Estimated by a model fitted to DFT

compound, case, functional, remark, result
sphalerite ZnSe, nearest-neighbour configuration of N occupying one Se site and a single Be atom replacing Zn, surrogate HSE06, -, energy gain upon Be_Zn(0) + N_Se(-1) → Be_Zn–N_Se(-1) 0.02 eV
β-Ga2O3, single Al atom replacing Ga immediately neighbouring Cu substituting for Ga, ML-HSE06, shallow levels aren't counted, 0/-1 thermodynamic level below the CBM 2.44 eV
baddeleyite-type HfO2, nearest-neighbour configuration of La on the Hf sublattice and the Te-on-O substitution, surrogate HSE06, -, complex binding energy for total charge +1 1.19 eV
tetragonal GeO2, substitutional Fe on the Ge sublattice paired with P substituting for O, estimated HSE06, shallow levels aren't counted, E(+5/+4) − E_VBM 0.51 eV